Surrogate-model predictions

Ca2SnO4 (010) [Pbam] deposited on CaPtF6 (01-12) [R-3] was studied in ML-estimated r2SCAN+rVV10, where its ideal work of separation (W_sep) equals 1.23 J m⁻².
NiAl (110) [Pm-3m] deposited on HfSi2 (021) [Cmcm] was studied in ML-estimated r2SCAN+rVV10, where its ideal work of separation (W_sep) equals 2.69 J m⁻².
VNi3 (001) [I4/mmm] deposited on W2B (001) [I4/mcm] was studied in ML-estimated r2SCAN+rVV10, where its ideal work of separation (W_sep) equals 6.49 J m⁻².
Within ML-estimated r2SCAN+rVV10, Cr (110) on a Nb2C (01−11) substrate (remark: this method has passed no lab check, and failed one on pairs that react) is found to have a separation work of 4.08 J m⁻².